Learned estimates of DFT results for real and hypothetical materials (not calculations):

| Formula | Theory | Remark | Result |
|---|---|---|---|
| β-Al0.5In0.25Ga1.25O3/β-(AlxGa1−x)2O3 (x = 0.25) heterojunction, coherently strained to (−201)-oriented β-Al1.25In0.25Ga0.5O3 | an ML model of a dielectric-dependent hybrid + SOC | this method failed a lab check | CBM of β-Al0.5Ga1.5O3 relative to β-Al0.5In0.25Ga1.25O3 0.1 eV |
| PbSnxTi1−xO3 (x = 0.5)/BaxCa1−xTiO3 (x = 0.5) heterojunction, coherently strained to (001)-oriented K0.5Na0.5TaO3 | an ML model of a dielectric-dependent hybrid + SOC | this method failed a lab check | CBM of Ba0.5Ca0.5TiO3 relative to PbSn0.5Ti0.5O3 -0.4 eV |
| CaHfO3/NaxAg1−xTaO3 (x = 0.5) heterojunction, coherently strained to (001)-oriented PbHf0.25Sn0.75O3 | an ML model of a dielectric-dependent hybrid + SOC | this method failed a lab check | CBM of Na0.5Ag0.5TaO3 relative to CaHfO3 -2.3 eV |
| PbZrxSn1−xO3 (x = 0.75)/SrZrxHf1−xO3 (x = 0.5) heterojunction, coherently strained to (001)-oriented PbZr0.5Ti0.5O3 | an ML model of a dielectric-dependent hybrid + SOC | this method failed a lab check | CBM of SrZr0.5Hf0.5O3 relative to PbZr0.75Sn0.25O3 1.6 eV |
| β-AlGaO3/β-Al1.5Ga0.5O3 on β-Al1.5In0.5O3(001) | an ML model of a dielectric-dependent hybrid + SOC | this method failed a lab check | CBM of β-Al1.5Ga0.5O3 relative to β-AlGaO3 0.4 eV |
| KxNa1−xTaO3 (x = 0.5)/SrxPb1−xHfO3 (x = 0.5) heterojunction, coherently strained to (001)-oriented KTa0.25Nb0.75O3 | an ML model of a dielectric-dependent hybrid + SOC | this method failed a lab check | CBM of Sr0.5Pb0.5HfO3 relative to K0.5Na0.5TaO3 1.0 eV |
| KTa0.5Sb0.5O3/LaAl0.5Lu0.5O3 on Sr0.5Pb0.5ZrO3(001) | an ML model of a dielectric-dependent hybrid + SOC | this method failed a lab check | CBM of LaAl0.5Lu0.5O3 relative to KTa0.5Sb0.5O3 2.3 eV |
| SrSnO3/NaTaO3 on BiAlO3(001) | an ML model of a dielectric-dependent hybrid + SOC | this method failed a lab check | CBM of NaTaO3 relative to SrSnO3 -0.2 eV |
| Ba0.5Pb0.5Zr0.5Sn0.5O3/Ba0.5Sr0.5TiO3 on CaTiO3(001) | an ML model of a dielectric-dependent hybrid + SOC | this method failed a lab check | CBM of Ba0.5Sr0.5TiO3 relative to Ba0.5Pb0.5Zr0.5Sn0.5O3 -1.0 eV |
| β-Al1.5In0.5O3/β-Al0.75Ga1.25O3 on β-AlGaO3(010) | an ML model of a dielectric-dependent hybrid + SOC | this method failed a lab check | CBM of β-Al0.75Ga1.25O3 relative to β-Al1.5In0.5O3 0.1 eV |
| β-Al0.25In0.25Ga1.5O3/β-AlInxGa1−xO3 (x = 0.25) heterojunction, coherently strained to (001)-oriented β-Al0.5Ga1.5O3 | an ML model of a dielectric-dependent hybrid + SOC | this method failed a lab check | CBM of β-AlIn0.25Ga0.75O3 relative to β-Al0.25In0.25Ga1.5O3 0.5 eV |
| CaZrxHf1−xO3 (x = 0.25)/YScO3 heterojunction, coherently strained to (001)-oriented LaSc0.25In0.75O3 | an ML model of a dielectric-dependent hybrid + SOC | this method failed a lab check | CBM of YScO3 relative to CaZr0.25Hf0.75O3 0.4 eV |
| β-Al1.5In0.5O3/β-Al0.75In0.25GaO3 on β-Al0.75In0.5Ga0.75O3(−201) | an ML model of a dielectric-dependent hybrid + SOC | this method failed a lab check | CBM of β-Al0.75In0.25GaO3 relative to β-Al1.5In0.5O3 -0.5 eV |
| KTaO3/LaScxY1−xO3 (x = 0.25) heterojunction, coherently strained to (001)-oriented PbHf0.25Ti0.75O3 | an ML model of a dielectric-dependent hybrid + SOC | this method failed a lab check | CBM of LaSc0.25Y0.75O3 relative to KTaO3 3.1 eV |
| PbZrxHf1−xO3 (x = 0.5)/CaSnO3 heterojunction, coherently strained to (001)-oriented BaSn0.25Ti0.75O3 | an ML model of a dielectric-dependent hybrid + SOC | this method failed a lab check | CBM of CaSnO3 relative to PbZr0.5Hf0.5O3 0.0 eV |
| β-(AlxGa1−x)2O3 (x = 0.375)/β-Al1.25In0.25Ga0.5O3 heterojunction, coherently strained to (001)-oriented β-AlGaO3 | an ML model of a dielectric-dependent hybrid + SOC | this method failed a lab check | CBM of β-Al1.25In0.25Ga0.5O3 relative to β-Al0.75Ga1.25O3 0.0 eV |
| La0.5Y0.5ScO3/KTaO3 on Ba0.5Ca0.5Sn0.75Ti0.25O3(001) | an ML model of a dielectric-dependent hybrid + SOC | this method failed a lab check | CBM of KTaO3 relative to La0.5Y0.5ScO3 -2.6 eV |
| β-Al0.75In0.25GaO3/β-Al0.5Ga1.5O3 on β-Al1.25In0.25Ga0.5O3(010) | an ML model of a dielectric-dependent hybrid + SOC | this method failed a lab check | CBM of β-Al0.5Ga1.5O3 relative to β-Al0.75In0.25GaO3 0.0 eV |
| BiScO3/BiAlxLu1−xO3 (x = 0.5) heterojunction, coherently strained to (001)-oriented BaTiO3 | an ML model of a dielectric-dependent hybrid + SOC | this method failed a lab check | CBM of BiAl0.5Lu0.5O3 relative to BiScO3 -0.3 eV |
| LaxY1−xInO3 (x = 0.5)/LaAlxLu1−xO3 (x = 0.75) heterojunction, coherently strained to (001)-oriented PbSnO3 | an ML model of a dielectric-dependent hybrid + SOC | this method failed a lab check | CBM of LaAl0.75Lu0.25O3 relative to La0.5Y0.5InO3 1.2 eV |
| Ba0.5Pb0.5Zr0.5Ti0.5O3/LaGaxSc1−xO3 (x = 0.5) heterojunction, coherently strained to (001)-oriented PrScO3 | an ML model of a dielectric-dependent hybrid + SOC | this method failed a lab check | CBM of LaGa0.5Sc0.5O3 relative to Ba0.5Pb0.5Zr0.5Ti0.5O3 2.4 eV |
| β-(AlxGa1−x)2O3 (x = 0.25)/β-AlxIn1−xGaO3 (x = 0.75) heterojunction, coherently strained to (−201)-oriented β-Al0.25Ga1.75O3 | an ML model of a dielectric-dependent hybrid + SOC | this method failed a lab check | CBM of β-Al0.75In0.25GaO3 relative to β-Al0.5Ga1.5O3 0.2 eV |
| KSbO3/SrSnO3 heterojunction, coherently strained to (001)-oriented SrTiO3 | an ML model of a dielectric-dependent hybrid + SOC | this method failed a lab check | CBM of SrSnO3 relative to KSbO3 3.1 eV |
| LaBiO3/PbSnxTi1−xO3 (x = 0.5) heterojunction, coherently strained to (001)-oriented LaInO3 | an ML model of a dielectric-dependent hybrid + SOC | this method failed a lab check | CBM of PbSn0.5Ti0.5O3 relative to LaBiO3 -0.4 eV |
| La0.5Y0.5Al0.25Sc0.75O3/LaSc0.75Y0.25O3 on KTaO3(001) | an ML model of a dielectric-dependent hybrid + SOC | this method failed a lab check | CBM of LaSc0.75Y0.25O3 relative to La0.5Y0.5Al0.25Sc0.75O3 0.0 eV |
| PbHfxTi1−xO3 (x = 0.25)/KTaxNb1−xO3 (x = 0.5) heterojunction, coherently strained to (001)-oriented KSbO3 | an ML model of a dielectric-dependent hybrid + SOC | this method failed a lab check | CBM of KTa0.5Nb0.5O3 relative to PbHf0.25Ti0.75O3 -0.2 eV |
| BiScO3/SrSnO3 heterojunction, coherently strained to (001)-oriented AgNbO3 | an ML model of a dielectric-dependent hybrid + SOC | this method failed a lab check | CBM of SrSnO3 relative to BiScO3 -0.5 eV |
| β-(AlxGa1−x)2O3 (x = 0.125)/β-Al1.25In0.25Ga0.5O3 heterojunction, coherently strained to (−201)-oriented β-Al0.75In0.25GaO3 | an ML model of a dielectric-dependent hybrid + SOC | this method failed a lab check | CBM of β-Al1.25In0.25Ga0.5O3 relative to β-Al0.25Ga1.75O3 0.6 eV |
| Sr0.5Ca0.5TiO3/LaScO3 on YScO3(001) | an ML model of a dielectric-dependent hybrid + SOC | this method failed a lab check | CBM of LaScO3 relative to Sr0.5Ca0.5TiO3 2.5 eV |
| BaxSr1−xTiO3 (x = 0.5)/KTaxNb1−xO3 (x = 0.5) heterojunction, coherently strained to (001)-oriented GdScO3 | an ML model of a dielectric-dependent hybrid + SOC | this method failed a lab check | CBM of KTa0.5Nb0.5O3 relative to Ba0.5Sr0.5TiO3 -0.3 eV |
| La0.5Bi0.5Al0.75Sc0.25O3/BaZrO3 heterojunction, coherently strained to (001)-oriented SrTiO3 | an ML model of a dielectric-dependent hybrid + SOC | this method failed a lab check | CBM of BaZrO3 relative to La0.5Bi0.5Al0.75Sc0.25O3 0.3 eV |
| SrxPb1−xTiO3 (x = 0.5)/SrGeO3 heterojunction, coherently strained to (001)-oriented SrTiO3 | an ML model of a dielectric-dependent hybrid + SOC | this method failed a lab check | CBM of SrGeO3 relative to Sr0.5Pb0.5TiO3 -1.4 eV |